Rough figures, taken from calculations and perturbed at random

Crystal & Case & Method & Remark & Charge transition level (+4/+2) below the conduction band minimum [eV] \\
\hline
monoclinic HfO2 & C on the O site paired with C on the O site & approximate HSE06 & C_O–C_O(+4) has rearranged away from the named sites; a level of C_O–C_O may be missing & 4.17 \\